Predictions of a model fitted to DFT for known or invented materials

We ran ML-r²SCAN+rVV10 shifted to the HSE06 gap on Hg2LaTe3 (mercury lanthanum telluride) [P21/c] and found that its birefringence in the long-wavelength limit is 0.263. When Mg6ZrNi2O10 (magnesium zirconium nickel oxide) [C2] is calculated with ML-r²SCAN+U shifted to the HSE06 gap, the birefringence in the long-wavelength limit is 0.0254. We ran ML-r²SCAN shifted to the HSE06 gap on Hf2Zr3O10 (hafnium zirconium oxide) [Cmm2] and found that its birefringence in the long-wavelength limit is 0.095. We ran ML-r²SCAN shifted to the HSE06 gap on CsBe4As3 (cesium beryllium arsenide) [P4/mmm] and found that its birefringence in the long-wavelength limit is 0.130.